Estimated by a model fitted to DFT

| Formula | Symmetry | System | Method | Result |
|---|---|---|---|---|
| 4H-SiC | - | vacancy-mediated In_Si (V_Si partner) carrying total charge -1 | estimated HSE06 | migration barrier 5.23 eV |
| bixbyite Y2O3 | - | Cd_Y + V_Y complex in charge state -4 | ML-estimated r2SCAN | activation energy for migration 2.32 eV |
| CoSi2 | - | Cr_Co with a neighbouring V_Co, fluorite-type | estimated r2SCAN | hopping barrier for long-range diffusion 2.57 eV |
| GeO2 | - | interstitial Cr atoms with charge +4, rutile | estimated r2SCAN | energy barrier for diffusion (excluding formation) 1.58 eV |
| GaP | - | F_P with a neighbouring V_P in charge state +3, zinc-blende | estimated r2SCAN | migration barrier 2.47 eV |
| LiTaO3 | - | N on the O site paired with a O vacancy, q = -1, rhombohedral | surrogate r2SCAN | long-range migration barrier 3.37 eV |
| zinc-blende ZnSe | - | 0 state of interstitial Sn atoms | surrogate r2SCAN | kinetic barrier to long-range diffusion 0.74 eV |
| InGaZnO4 | P2/m | interstitially diffusing Ca with charge +2, ordered crystalline | ML-r2SCAN | hopping barrier for long-range diffusion 1.16 eV |
| AlN | P63mc | interstitial Ge diffusion, wurtzite, charge -2 | estimated r2SCAN | migration barrier 1.69 eV |
| LaAlO3 | R-3c | diffusing Mo interstitials, q = +3, rhombohedral | ML-HSE06 | kinetic barrier to long-range diffusion 2.68 eV |
| hafnon, HfSiO4 | - | interstitial C, q = +2 | ML-predicted r2SCAN | kinetic barrier to long-range diffusion 1.6 eV |
| TaN | P-6m2 | Cd_N–V_N pair, WC-type | ML-r2SCAN | hopping barrier for long-range diffusion 4.66 eV |
| β-Ga2O3 | - | interstitial Te atom with charge +4 | surrogate HSE06 | energy barrier for diffusion (excluding formation) 1.49 eV |
| ZnO | P63mc | mobile interstitial Sc in the +3 charge state, wurtzite | ML-predicted HSE06 | kinetic barrier to long-range diffusion 1.25 eV |
| Y3Al5O12 | Ia-3d | La in interstitial configuration with charge +3, garnet | estimated r2SCAN | migration barrier 1.6 eV |
| zircon, ZrSiO4 | - | Ta_i carrying total charge +5 | surrogate HSE06 | migration barrier 1.07 eV |
| GaAs | - | Ag_i [+2], zinc-blende | ML-r2SCAN | migration barrier 0.59 eV |
| BAs | F-43m | Pt(i)(0), zinc-blende | ML-estimated r2SCAN | hopping barrier for long-range diffusion 1.29 eV |
| CdTe | F-43m | Br_i carrying total charge +1, zinc-blende | surrogate r2SCAN | long-range migration barrier 0.6 eV |
| CaF2 | Fm-3m | mobile interstitial Nb in the +5 charge state, fluorite-type | ML-predicted HSE06 | kinetic barrier to long-range diffusion 2.96 eV |
| bixbyite Sc2O3 | - | +2 state of Pd(i) | surrogate r2SCAN | hopping barrier for long-range diffusion 1.82 eV |
| Al2O3 | C2/m | migration of interstitial Ga, θ-phase, charge -1 | ML-predicted r2SCAN | migration barrier 0.42 eV |
| Ge | - | Ni interstitial in charge state +2, diamond-cubic | surrogate HSE06 | migration barrier 0.52 eV |
| SiGe | - | -2 state of S_int, ordered zinc-blende | ML-predicted r2SCAN | hopping barrier for long-range diffusion 1.26 eV |
| polar orthorhombic HfO2 | - | Ni in interstitial configuration in charge state +1 | estimated r2SCAN | activation energy for migration 1.67 eV |
| orthorhombic YF3 | - | diffusing Ca interstitials carrying total charge +2 | estimated HSE06 | rate-limiting migration barrier 1.56 eV |
| TaC | Fm-3m | Pt_C–V_C complex, rock-salt | estimated r2SCAN | hopping barrier for long-range diffusion 3.92 eV |
| YOF | R-3m | Ru migration by the interstitial mechanism, rhombohedral, charge +2 | ML-HSE06 | diffusion barrier 2.4 eV |
| ZnS | F-43m | vacancy-assisted Ti on Zn sites (with V_Zn) in the -2 charge state, zinc-blende | ML-predicted HSE06 | migration barrier 1.54 eV |
| bulk 2H-WSe2 | - | Ge interstitial in the 0 charge state | ML-HSE06 | migration barrier 1.05 eV |
| ZrO2 | P21/c | Ta_i(+3), monoclinic | ML-predicted r2SCAN | migration barrier 2.43 eV |
| C | Fd-3m | Zr hopping via vacancies, diamond-cubic, on C's site, paired with a vacancy of C, charge +2 | ML-estimated r2SCAN | long-range migration barrier 9.39 eV |